Approximate values from a learned model for materials that may not exist

Q: What does ML-r2SCAN, averaged at 300 K, over all directions give for LiBaYH4F2 (space group I4mm)?
A: The direction-averaged hole mass is 0.5 m0.